Machine-learning estimates, not calculations

* sapphire (Al₂O₃), Fe_{Al}–V_{O}: surrogate HSE06 binding energy (positive if they attract) (between neutral defects) 1.69 eV
* diamond cubic Si [Fd-3m], Pt on Si's site next to interstitial vanadium (V, which isn't a vacancy): ML-estimated HSE06 binding energy (positive if they attract) (between neutral defects) 1.6 eV
* orthorhombic N₂OSi₂ [Cmc2₁, No. 36], B hopping between interstitial positions, orthorhombic, q = 0: ML-estimated HSE06 migration barrier 1.58 eV
* tetragonal O₄SiZr [I4₁/amd, No. 141], Ta hopping between interstitial positions, zircon-type, q = +5: ML-estimated r2SCAN migration barrier 1.08 eV
* beta-Ga₂O₃ [C2/m, No. 12], Ni_{Ga}–Cuᵢ: surrogate HSE06 (remark: shallow levels aren't counted) transition level above valence band (+2/+1) 0.63 eV
* ZrO2 [P21/c], Se migration by the vacancy mechanism, monoclinic, on O's site, paired with a vacancy of O, charge +2: surrogate r2SCAN migration barrier 2.47 eV
* wurtzite GaN [P6₃mc, No. 186], Br_{N}–P_{Ga}: surrogate HSE06 binding energy (positive if they attract) (Br_N(0) + P_Ga(+2) → Br_N–P_Ga(+2)) 1.03 eV
* diamond (C), P_{C}–Y_{C}: ML-estimated HSE06 binding energy (positive if they attract) (P_C(+1) + Y_C(0) → P_C–Y_C(+1)) -0.03 eV
* 3C-CSi [F-43m, No. 216], Ag_{C}–V_{Si}: ML-HSE06 (remark: shallow levels aren't counted) transition level above valence band (+2/+1) 0.03 eV
* cubic In₂O₃, Sc_{In}–Ti_{In}: surrogate HSE06 (remark: shallow levels aren't counted) transition level above valence band (+2/+1) 0.15 eV
* monoclinic GaInO₄Zn [P2/m, No. 10], N_{O}–Ti_{Zn}, ordered alloy structure: estimated HSE06 binding energy (positive if they attract) (between neutral defects) 2.09 eV
* wurtzite AlN, Mn_{Al}–Oᵢ: estimated HSE06 binding energy (positive if they attract) (Mn_Al(-1) + O_i(0) → Mn_Al–O_i(-1)) 0.54 eV